Estimates for ideal, clean interfaces

Formula & Theory & Remark & Work of separation [J/m²] \\
\hline
6H SiC(0001)B on Imma BaPbO3(110) & estimated r2SCAN+rVV10 & - & 2.69 \\
P63/mcm Hf5Al3N(10-10) on Fm-3m Co(110) & estimated r2SCAN+rVV10 & - & 4.15 \\
Pm-3m YbHg(110) on Fm-3m Cs2PtCl6(110) & estimated r2SCAN+rVV10 & this method failed a lab check: work of separation & 1.58 \\
P213 CoSi(100) on I4/mmm SrGa4(103) & estimated r2SCAN+rVV10 & - & 2.25 \\
Cs₂HgO₂(001) on an In₂O₃(100) substrate & estimated r2SCAN+rVV10 & - & 0.94 \\
R-3m BaNiF6(11-20) on P42/mmc PtS(110) & estimated r2SCAN+rVV10 & - & 0.66 \\
fcc Co(111) on a WSe₂(0001) substrate & estimated r2SCAN+rVV10 & this method failed a lab check: work of separation & 0.92 \\
CuAu₃(100) on a perovskite CaSnO₃(010) substrate & estimated r2SCAN+rVV10 & this method failed a lab check: work of separation & 1.7 \\
Cu(111) on a Nb₅Ge₃(101) substrate & estimated r2SCAN+rVV10 & - & 3.05 \\
SrSn₂As₂(0001) on a Cu₃Sn(021) substrate & estimated r2SCAN+rVV10 & - & 0.85 \\
Fe(110)/Al₂O₃(112̄0) (corundum structure) interface & estimated r2SCAN+rVV10 & this method failed a lab check: a work of adhesion's change between two substrates & 1.99 \\
YbIn(111) on a B₆P(0001) substrate & estimated r2SCAN+rVV10 & this method failed a lab check: work of separation & 2.88 \\
BaSnO₃(100) on a RbNdS₂(101̄4) substrate & estimated r2SCAN+rVV10 & - & 1.03 \\
LaPt₂(100) on an Al(100) substrate & estimated r2SCAN+rVV10 & - & 3.24 \\
Al(111)/MoN(101̄1) (δ-MoN type) interface & estimated r2SCAN+rVV10 & this method has passed no lab check, and failed one on pairs that react & 2.97 \\
MnIr(112) on a c-BN(100) substrate & estimated r2SCAN+rVV10 & this method failed a lab check: work of separation & 3.25 \\